Estimated by a model fitted to DFT

- tetragonal copper aluminum diselenide (110)/cubic lead telluride (110): ML-r2SCAN+rVV10 work of separation per unit area 0.49 J/m²
- cubic trivanadium silicide (110)/orthorhombic thorium diselenide (100): ML-r2SCAN+rVV10 (remark: this method failed a lab check: work of separation) work of separation per unit area 2.22 J/m²
- CsCl-type YbPd (110)/rutile ruthenium dioxide (100): ML-r2SCAN+rVV10 work of separation per unit area 2.56 J/m²
- R-3m B13C2(0001) on Pm-3m PrCd(110): ML-r2SCAN+rVV10 work of separation per unit area 3.01 J/m²
- hexagonal Zr₃Al₃C₅ (0001)/fcc actinium (111): ML-r2SCAN+rVV10 work of separation per unit area 2.25 J/m²
- rhombohedral ZnPdF₆ (0001)/rhombohedral gallium oxide (0001): ML-r2SCAN+rVV10 work of separation per unit area 1.46 J/m²
- Pm-3m SrMg(110) on Cmcm YGe(010): ML-r2SCAN+rVV10 work of separation per unit area 1.51 J/m²
- platinum (111)–tantalum disilicide (112̄1) interface: ML-r2SCAN+rVV10 (remark: this method has passed no lab check, and failed one on pairs that react) interface separation energy 4.84 J/m²
- tetragonal Hf₃Ge₂ (100)/cubic YZn (100): ML-r2SCAN+rVV10 work of separation per unit area 3.21 J/m²
- fcc copper (100)/fcc rhodium (100): ML-r2SCAN+rVV10 work of separation per unit area 3.98 J/m²
- cubic neodymium monoselenide (100)/tetragonal barium orthostannate (001): ML-r2SCAN+rVV10 (remark: this method failed a lab check: work of separation) work of separation per unit area 1.23 J/m²
- tetragonal tantalum dioxide (100)/rhombohedral bismuth (011̄2): ML-r2SCAN+rVV10 work of separation per unit area 0.37 J/m²
- cubic xenon (111)/orthorhombic Ag₅SbS₄ (110): ML-r2SCAN+rVV10 work of separation per unit area 0.19 J/m²
- Fm-3m Pd(111) on P63/mmc BaAgSb(10-10): ML-r2SCAN+rVV10 (remark: this method failed a lab check: work of separation) work of separation per unit area 1.9 J/m²
- orthorhombic V₂B₃ (010)/β-Mo₂N (001): ML-r2SCAN+rVV10 work of separation per unit area 6.42 J/m²
- cubic LaCd (111)/hexagonal Ta₂GaC (0001): ML-r2SCAN+rVV10 work of separation per unit area 2.9 J/m²
- cubic PdCu₃ (100)/hexagonal lanthanum fluoride selenide (101̄0): ML-r2SCAN+rVV10 (remark: this method failed a lab check: work of separation) work of separation per unit area 0.5 J/m²
- antifluorite potassium telluride (111)/trigonal MgAl₂C₂ (0001): ML-r2SCAN+rVV10 work of separation per unit area 0.32 J/m²
- antiperovskite Ti₃AlN (110)/orthorhombic indium monosulfide (010): ML-r2SCAN+rVV10 (remark: this method failed a lab check: work of separation) work of separation per unit area 3.32 J/m²
- monoclinic Ga₄GeO₈ (001)/cubic potassium chloride (100): ML-r2SCAN+rVV10 work of separation per unit area 0.49 J/m²
- trigonal discandium carbide (0001)/tetragonal barium molybdate (101): ML-r2SCAN+rVV10 (remark: this method failed a lab check: work of separation) work of separation per unit area 1.77 J/m²
- hexagonal ruthenium (0001)/trigonal dititanium oxide (101̄0): ML-r2SCAN+rVV10 work of separation per unit area 5.77 J/m²
- hexagonal SrPd₅ (0001)/bcc sodium (110): ML-r2SCAN+rVV10 work of separation per unit area 2 J/m²
- P63/mmc MoSe2(0001) on P4/nbm BaAl2Te4(100): ML-r2SCAN+rVV10 work of separation per unit area 0.17 J/m²
- P-421c Pd4S(110) on Fm-3m HoS(100): ML-r2SCAN+rVV10 work of separation per unit area 2.51 J/m²
- cubic strontium zirconate (110)/tetragonal barium titanate (100): ML-r2SCAN+rVV10 work of separation per unit area 1.57 J/m²
- cubic lanthanum tristannide (100)/hexagonal Nb₃S₄ (112̄0): ML-r2SCAN+rVV10 work of separation per unit area 1.24 J/m²
- Pm-3m SrTiO3(100) on P21/c Pb2O3(10-1): ML-r2SCAN+rVV10 work of separation per unit area 1.11 J/m²
- I-4 Zr3Te(100) on P-4m2 Si3Ge(110) [diamond structure (100)]: ML-r2SCAN+rVV10 (remark: this method failed a lab check: work of separation) work of separation per unit area 3.34 J/m²
- Ibam V6Si5(011) on Cmcm ZrSi2(021): ML-r2SCAN+rVV10 work of separation per unit area 2.8 J/m²
- hexagonal NdGa₂ (101̄1)/marcasite-type osmium diantimonide (010): ML-r2SCAN+rVV10 (remark: this method failed a lab check: work of separation) work of separation per unit area 1.76 J/m²
- rock-salt thorium monophosphide (100)/fcc gold (111): ML-r2SCAN+rVV10 work of separation per unit area 2.03 J/m²